formula  theory  remark  static dielectric constant
melt-quenched amorphous 38.5P2O5·32.5Al2O3·29.1ZnO  ML-DFT-r2SCAN  a learned potential made the glass  5.94
amorphous La69P16Mo15 oxide  ML-DFT-r2SCAN  a learned potential made the glass  19.6
melt-quenched amorphous Si0.91Ca0.09O1.461N0.299  ML-DFT-r2SCAN  a learned potential made the glass  5.39
melt-quenched amorphous Si25Te9Se66  ML-DFT-r2SCAN  a learned potential made the glass  6.93